Estimated by a model fitted to DFT

We ran ML-r2SCAN+rVV10 on CuZn(110) on HfO2(101) (tetragonal zirconia structure) (remark: this method failed a lab check: a work of adhesion's change between two substrates) and found that its work of separation is 0.73 J/m². When I4/mcm CuAl₂(110) on Cmc2₁ Mg₂PN₃(100) is calculated with ML-r2SCAN+rVV10 (remark: this method failed a lab check: work of separation), the work of separation is 1.7 J/m². We ran ML-r2SCAN+rVV10 on Pm-3m TbMg(110) on P4/nmm TaMoN(001) and found that its work of separation is 2.12 J/m². When Pm3̄m CsCl(100) on Pm3̄m Mg₃NF₃(100) is calculated with ML-r2SCAN+rVV10, the work of separation is 0.51 J/m². We ran ML-r2SCAN+rVV10 on Fm3̄m LaMg₃(111) on Pm3̄m VIr₃(100) and found that its work of separation is 3.78 J/m². When Cc Cu₂SiS₃(010) on R3̄m Sb₂Te₃(0001) is calculated with ML-r2SCAN+rVV10, the work of separation is 0.28 J/m². We ran ML-r2SCAN+rVV10 on Ia3̄ Dy₂O₃(110) on P3̄m1 La₂O₃(011̄1) and found that its work of separation is 1.43 J/m². We ran ML-r2SCAN+rVV10 on P6₃/mmc Tc(0001) on P6₃/mmc Er(101̄0) and found that its work of separation is 3.71 J/m². We ran ML-r2SCAN+rVV10 on Fm-3m Cu(111) on Cmcm Pd3S(001) and found that its work of separation is 2.49 J/m². When Pm3̄m LaPb₃(111) on Fm3̄m Pd(111) is calculated with ML-r2SCAN+rVV10, the work of separation is 3.02 J/m². When Pm3̄m TiRu(110) on R3̄m CdCN₂(112̄0) is calculated with ML-r2SCAN+rVV10 (remark: this method failed a lab check: work of separation), the work of separation is 2.14 J/m². When Pm3̄m ScPt₃(111) on R3̄c GaF₃(0001) is calculated with ML-r2SCAN+rVV10 (remark: this method failed a lab check: work of separation), the work of separation is 2.22 J/m².